ML-r²SCAN+rVV10 with HSE06 band edges gives the hexagonal MoSe₂(0001)/tetragonal InGaAs₂(100) [zincblende (110)] heterojunction a valence offset (film less substrate) of -0.37 eV.
ML-r²SCAN+rVV10 with HSE06 band edges gives the tetragonal CdZnTe₂(100) [zincblende (110)]/orthorhombic SrH₂(100) heterojunction a valence offset (film less substrate) of 1.43 eV.
ML-r²SCAN+rVV10 with HSE06 band edges gives the tetragonal Pb₂ZrTiO₆(110) [perovskite (100)]/kesterite Cu₂ZnSnS₄(100) heterojunction a valence offset (film less substrate) of 0.31 eV.
ML-r²SCAN+rVV10 with HSE06 band edges gives F-43m ZnS(110) on P63/mmc WSe2(0001) a valence offset (film less substrate) of -1.64 eV.
ML-r²SCAN+rVV10 with HSE06 band edges gives the rhombohedral GeSb₂Te₄(0001)/trigonal Ag₂BaS₂(0001) heterojunction a valence offset (film less substrate) of 0.44 eV.
ML-r²SCAN+rVV10 with HSE06 band edges predicts that Fm-3m RbCl(100) on Fm-3m Na2Te(111) has a valence offset (film less substrate) of -3.00 eV.
ML-r²SCAN+rVV10 with HSE06 band edges gives the triclinic HfZrO₄(001) [baddeleyite (001)]/PbFCl-type CaHBr(001) heterojunction a valence offset (film less substrate) of -0.74 eV.
ML-r²SCAN+rVV10 with HSE06 band edges predicts that the α-GaGeTe(0001)/hexagonal BaAgP(101̄2) heterojunction has a valence offset (film less substrate) of -0.63 eV.
ML-r²SCAN+rVV10 with HSE06 band edges predicts that the orthorhombic As₂O₅(100)/orthorhombic ZnGeN₂(010) heterojunction has a valence offset (film less substrate) of -1.90 eV.
ML-r²SCAN+rVV10 with HSE06 band edges gives the tetragonal HfO₂(100)/cubic GaSb(110) heterojunction a valence offset (film less substrate) of -4.02 eV.
ML-r²SCAN+rVV10 with HSE06 band edges predicts that P-43m Cu3VSe4(100) on Pbam Pb3O4(110) has a valence offset (film less substrate) of 0.71 eV.
ML-r²SCAN+rVV10 with HSE06 band edges gives Pn-3m SiC2N4(110) on Cmce KO(110), fit 3 a valence offset (film less substrate) of -1.74 eV.
ML-r²SCAN+rVV10 with HSE06 band edges gives the orthorhombic KAuO₂(010)/cubic MgAl₂O₄(110) heterojunction a valence offset (film less substrate) of 2.24 eV.
ML-r²SCAN+rVV10 with HSE06 band edges gives the orthorhombic AlInN₂(010) [wurtzite (10-10)]/CaSiF₆(101̄0) (R3̄m) heterojunction a valence offset (film less substrate) of 4.90 eV.
ML-r²SCAN+rVV10 with HSE06 band edges predicts that the tetragonal Ba₂ZrO₄(110)/rhombohedral Ge₄As₂Te₇(0001) heterojunction has a valence offset (film less substrate) of -2.03 eV.
ML-r²SCAN+rVV10 with HSE06 band edges predicts that C2221 Y3TaO7(110) on R-3m Ba3Nb2O8(01-12) has a valence offset (film less substrate) of 0.62 eV.
ML-r²SCAN+rVV10 with HSE06 band edges predicts that I-42d CuAlS2(101) on Pnma SrZnO2(101) has a valence offset (film less substrate) of 1.03 eV.
ML-r²SCAN+rVV10 with HSE06 band edges gives P63mc GaN(10-10) on Pnma YAlO3(001) a valence offset (film less substrate) of 1.91 eV.
ML-r²SCAN+rVV10 with HSE06 band edges predicts that F-43m LiAlSi(110) on Fdd2 Sr3P4(110) has a valence offset (film less substrate) of 0.79 eV.
ML-r²SCAN+rVV10 with HSE06 band edges gives the orthorhombic SiSe₂(110)/orthorhombic As₂O₅(100) heterojunction a valence offset (film less substrate) of 2.69 eV.
ML-r²SCAN+rVV10 with HSE06 band edges gives the orthorhombic LaAsTe(101)/monoclinic TiS₃(001) heterojunction a valence offset (film less substrate) of 0.71 eV.
ML-r²SCAN+rVV10 with HSE06 band edges gives the monoclinic ZrSe₃(001)/rhombohedral Al₂O₃(011̄2) heterojunction a valence offset (film less substrate) of 1.97 eV.
ML-r²SCAN+rVV10 with HSE06 band edges predicts that C2/c Bi2Se3O10(100) on Fm-3m NaCl(100) has a valence offset (film less substrate) of -0.75 eV.
ML-r²SCAN+rVV10 with HSE06 band edges gives the cubic BaZrO₃(100)/tetragonal CuAlSe₂(101) heterojunction a valence offset (film less substrate) of -1.99 eV.